Properties predicted by machine learning for real and hypothetical materials (not first-principles results).

compound, symmetry, case, functional, remark, result
Nb2TaW2C5, P63/mmc, -, ML-DFT (r2SCAN), -, energy of formation -0.4 eV per atom
Au5Ag, No. 8, -, ML-DFT (r2SCAN), -, plasma frequency 8.2 eV
Ir2PO5, P-1, -, ML-r2SCAN+rVV10, -, predicted band gap 0.0 eV
amorphous Al54Ga28Ca18 oxide, -, -, ML-r2SCAN+rVV10, a learned potential made the glass, density 3.6 g/cm³
amorphous Ag58Te21Se21, -, -, ML-r2SCAN+rVV10, a learned potential made the glass, formation energy 0.0 eV/atom
Mo3ThK2O12 (011) surface, No. 14, -, ML-DFT (r2SCAN), -, ionization potential 6.8 eV
bilayer WOSe, -, -, ML-r2SCAN+rVV10, this method failed a lab check, work of separation 0.35 J/m²
double perovskite MgCa2TeO6, -, -, ML-DFT (r2SCAN), -, static permittivity 12
ScVO4, I41/amd, Mg on Sc's site, ML-r2SCAN with HSE06 band edges, further charges may be stable, transition level above valence band (0/-1) 0.8 eV
HfSiO4(100)/Ba2ZrO4(001) interface, -, -, ML-r2SCAN+rVV10, this method failed a lab check, work of separation 1.0 J/m²
Na15Cu8B16Ir24, No. 24, -, ML-r2SCAN+rVV10, -, bulk modulus 119 GPa
GaTa4C2As, No. 187, -, ML-DFT (r2SCAN), -, shear modulus 131 GPa